Machine-learning estimates, not calculations

1. 4H-SiC, substitutional P on the Si site paired with a vanadium interstitial: ML-predicted HSE06 hybrid DFT association energy for P_{Si}^{•} + vanadium_{i}^{•} -> (P_{Si}-vanadium_{i})^{••} (energy cost of separating the pair) -0.18 eV
2. Si2N2O (space group Cmc21), F_{N}–Lu_{Si} center: ML-estimated HSE06 hybrid DFT association energy for F_{N}^{×} + Lu_{Si}′ -> (F_{N}-Lu_{Si})′ (energy cost of separating the pair) 1.32 eV
3. cubic GaP, O_{P}–Cu_{i} center: estimated HSE06 hybrid DFT association energy for O_{P}′ + Cu_{i}^{•} -> (O_{P}-Cu_{i})^{×} (energy cost of separating the pair) 1.26 eV
4. zinc-blende Si0.5Ge0.5, In_{Si}–O_{i} center, alloy in an ordered configuration: ML-HSE06 hybrid DFT association energy for In_{Si}′ + O_{i}^{×} -> (In_{Si}-O_{i})′ (energy cost of separating the pair) -0.06 eV